# Estimates from a network trained on simulations (not calculations)

ML-r2SCAN+rVV10 run on Li(110) in contact with Nb2C(0001) (anti-CdI2 structure) (remark: this method failed a lab check) finished: min(W_sep, 2γ_metal) = 1.09 J m⁻²
ML-r2SCAN+rVV10 run on Os(0001) on NaCl(110) (rock salt structure) (remark: this method failed a lab check) finished: min(W_sep, 2γ_metal) = 0.61 J m⁻²
ML-r2SCAN+rVV10 run on Ti(0001) on MoB(110) (α-MoB structure) (remark: this method failed a lab check) finished: min(W_sep, 2γ_metal) = 4.95 J m⁻²
ML-r2SCAN+rVV10 run on Pt(111) in contact with HfN(001) (rock salt structure) (remark: this method failed a lab check) finished: min(W_sep, 2γ_metal) = 4.23 J m⁻²
ML-r2SCAN+rVV10 run on Rh(001) in contact with Mo-ended Mo2B(001) (CuAl2 structure) (remark: this method failed a lab check) finished: min(W_sep, 2γ_metal) = 6.1 J m⁻²
ML-r2SCAN+rVV10 run on Ca(111) on TaB(101) (CrB structure) (remark: this method failed a lab check) finished: min(W_sep, 2γ_metal) = 1.12 J m⁻²
ML-r2SCAN+rVV10 run on Al3Sc(111) in contact with LaInO3(001) (orthorhombic perovskite structure) (remark: this method failed a lab check) finished: min(W_sep, 2γ_metal) = 1.98 J m⁻²
ML-r2SCAN+rVV10 run on Os(0001) in contact with HfC(001) (rock salt structure) (remark: this method failed a lab check) finished: min(W_sep, 2γ_metal) = 3.43 J m⁻²